Estimated by a model fitted to DFT

{"formula": "CoGa3(111) on a GaSb(111)A substrate", "xc": "surrogate r2SCAN+rVV10", "remark": "this method failed a lab check: work of separation", "work of separation [J/m²]": 1.47}
{"formula": "ScPtSb(110) on a Si3Ge(112) [diamond structure (110)] substrate", "xc": "surrogate r2SCAN+rVV10", "work of separation [J/m²]": 2.04}
{"formula": "Fm-3m LaTe(100) on Pmn21 Te2SO7(010)", "xc": "surrogate r2SCAN+rVV10", "remark": "this method failed a lab check: work of separation", "work of separation [J/m²]": 0.65}
{"formula": "Pnma TiB(001) on Fdd2 Sr3As4(110)", "xc": "surrogate r2SCAN+rVV10", "remark": "this method failed a lab check: work of separation", "work of separation [J/m²]": 2.61}